C7H7CuSbO6 (space group C2/c, No. 15) by ML-hybrid DFT (HSE06) → predicted E<sub>gap</sub> 3.80 eV
In<sub>2</sub>PtTe<sub>5</sub> (space group R-3m) by ML-HSE06+D3 → predicted E<sub>gap</sub> 0.00 eV